Values estimated by a neural network for known or invented materials:

an ML model of a dielectric-dependent hybrid + SOC run on LaAl0.75Sc0.25O3/AgTaO3 on NaNbO3(001) (remark: this method failed a lab check) finished: hole barrier from the first layer into the second = -0.73 eV